Estimated by a model fitted to DFT

Cd (0001)/NaTaO3 (010) | ML-predicted r²SCAN+rVV10 (remark: this method failed a lab check: a work of adhesion's change between two substrates) | interfacial work of separation 0.45 J/m²
Er (0001) on CoSn2 (100) | ML-predicted r²SCAN+rVV10 | interfacial work of separation 2.76 J/m²
SrSn (010) on SnWO4 (010) | ML-predicted r²SCAN+rVV10 (remark: this method failed a lab check: work of separation) | interfacial work of separation 1.31 J/m²
ZnSe (110) on LiO (10-12) | ML-predicted r²SCAN+rVV10 | interfacial work of separation 0.7 J/m²